Estimated by a model fitted to DFT

Within estimated HSE06, an O interstitial beside B replacing a W atom in 2H-WS2 is found to have a complex binding energy for total charge -2 of 0.66 eV. A nearest-neighbor pair of an O interstitial and a Sn atom occupying a Hf site in polar orthorhombic HfO2 was studied in estimated HSE06 (remark: shallow levels aren't counted), where its location of ε(+2/0) above the valence band edge equals 0.98 eV. The Ga_O substitutional defect paired with the Li-on-Ti substitution at nearest-neighbour distance in anatase (TiO2) was studied in ML-HSE06, where its binding energy evaluated at mid-gap equals 2.89 eV. Within ML-estimated HSE06, a complex of Al at a site normally held by B and La occupying one B site at nearest-neighbour separation in zinc-blende BAs is found to have a complex binding energy for total charge 0 of -0.06 eV. Within ML-HSE06, Sc on Zr's site next to interstitial N in monoclinic ZrO2 in P21/c is found to have a binding energy when E_F lies at mid-gap of 0.43 eV. The first-neighbour pair formed by Zn at a site normally held by In and one Re atom in place of a host In atom in zinc-blende InP in F-43m was studied in estimated HSE06 (remark: shallow levels aren't counted), where its thermodynamic 0/-1 level above the valence band equals 1.33 eV. Within ML-estimated HSE06, the Be_In-Mn_i complex in bixbyite In2O3 is found to have a binding energy, neutral complex from neutral partners of 2.84 eV. A nearest-neighbor pair of substitutional La on the Hf sublattice and In on the Hf site in Hf0.5Zr0.5O2 in hafnia's polar orthorhombic form, with Hf and Zr in alternate (001) planes was studied in ML-predicted HSE06, where its complex binding energy, In_Hf(0) + La_Hf(+1) → In_Hf–La_Hf(+1) equals 0.91 eV. Within ML-HSE06, one K atom in an interstitial position immediately neighbouring B on the Si sublattice in silicon is found to have a binding energy (positive if they attract) (B_Si(-1) + K_i(+1) → B_Si–K_i(0)) of 0.35 eV. Ge on Mo's site next to P on S's site in 2H-MoS2 in P63/mmc was studied in ML-predicted HSE06, where its binding energy evaluated at the valence band's top equals 0.39 eV. Within ML-predicted HSE06, S at a site normally held by O directly beside one Na atom in an interstitial position in cuprite (Cu2O) is found to have a binding energy (positive if they attract) (between neutral defects) of 0.08 eV. Within ML-estimated HSE06, carbon replacing a germanium atom paired with lutetium substituting for germanium in zinc-blende SiGe in F-43m (an ordered alloy) (remark: shallow levels aren't counted) is found to have a 0/-1 thermodynamic level below the CBM of 0.76 eV. The interstitial Mo atom in charge state 0 in bixbyite Sc2O3 was studied in surrogate r2SCAN, where its rate-limiting migration barrier equals 1.94 eV. Within estimated r2SCAN, Te_i with charge -2 in MgO (rock-salt) is found to have a migration barrier of 1.93 eV. The 1NN complex of the P-on-Si substitution with Mg occupying one Hf site in hafnon, HfSiO4 was studied in ML-predicted HSE06, where its binding energy of the complex formed via Mg_Hf(+1) + P_Si(+1) → Mg_Hf–P_Si(+2) equals 0.04 eV. Within ML-HSE06, Cr replacing a C atom paired with an O atom occupying a C site in 4H-SiC in P63mc is found to have a Fermi-level-dependent binding energy at mid-gap of 0.68 eV. Sn on C's site next to interstitial vanadium (V, which isn't a vacancy) in C in Fd-3m was studied in estimated hybrid DFT (HSE06) (remark: shallow levels aren't counted), where its (+/0) defect level above the top of the valence band equals 3.35 eV. The Re_Al-N_i complex in w-AlN was studied in estimated HSE06, where its binding energy, neutral complex from neutral partners equals 2.89 eV. Within ML-estimated HSE06, S on Te's site next to W on Cd's site in zinc-blende CdTe is found to have a binding energy, neutral complex from neutral partners of 0.23 eV. Within estimated HSE06, the 1NN complex of a single Fe interstitial with the Mn interstitial in rutile GeO2 is found to have a binding energy of the 0 complex of 0.89 eV. Within estimated r2SCAN, N_S–V_S pair in the -1 charge state in ZnS in F-43m (zinc-blende) is found to have a migration energy of 2.63 eV. F on N's site next to La on B's site in bulk hexagonal BN was studied in surrogate HSE06 (remark: shallow levels aren't counted), where its transition level below conduction band (0/-1) equals 0.78 eV. Within ML-predicted HSE06, the +3 state of substitutional As on the O sublattice diffusing with a O vacancy in rhombohedral LiTaO3 is found to have an energy barrier for diffusion (excluding formation) of 2.3 eV. Within ML-estimated HSE06, the Ga_Y substitutional defect and the Cl_O substitutional defect side by side in bixbyite Y2O3 (remark: shallow levels aren't counted) is found to have a -2/-3 level relative to the VBM of 5.57 eV.